Machine-learning estimates, not calculations

[estimated HSE06] α-Al2O3 in R-3c, I_O-Li_Al complex (remark: shallow levels aren't counted): thermodynamic +4/+3 level above the valence band = 0.67 eV
[estimated HSE06] β-Si3N4, C on N's site next to K on Si's site: binding energy for all-neutral constituents = 2.54 eV